{"compound": "Immm CsS(011) on F-43m CdTe(100)", "method": "ML-r2SCAN+rVV10", "remark": "this method failed a lab check", "interfacial work of separation [J/m2]": 0.38}
{"compound": "face-centered cubic Au(111)/trirutile-type MgTa₂O₆(100) junction", "method": "ML-r2SCAN+rVV10", "remark": "this method failed a lab check", "interfacial work of separation [J/m2]": 0.46}
{"compound": "P63/mmc Ta2GaC(0001) on P-3m1 AgScSe2(10-10)", "method": "ML-r2SCAN+rVV10", "remark": "this method failed a lab check", "interfacial work of separation [J/m2]": 2.63}
{"compound": "R-3m PtCoO2(0001) on P21/m HfSe3(001)", "method": "ML-r2SCAN+rVV10", "remark": "this method failed a lab check", "interfacial work of separation [J/m2]": 2.53}
{"compound": "cubic CuCl(100)/cubic Ge(100) junction", "method": "ML-r2SCAN+rVV10", "remark": "this method failed a lab check", "interfacial work of separation [J/m2]": 1.03}
{"compound": "Cmcm ZrSi2(010) on R-3m PdCoO2(01-12)", "method": "ML-r2SCAN+rVV10", "remark": "this method failed a lab check", "interfacial work of separation [J/m2]": 3.06}
{"compound": "rhombohedral BaGeF₆(101̄0)/rhombohedral InF₃(011̄2) junction", "method": "ML-r2SCAN+rVV10", "remark": "this method failed a lab check", "interfacial work of separation [J/m2]": 0.76}
{"compound": "Fm-3m Au(110) on P21/c LaVO4(001)", "method": "ML-r2SCAN+rVV10", "remark": "this method failed a lab check", "interfacial work of separation [J/m2]": 0.66}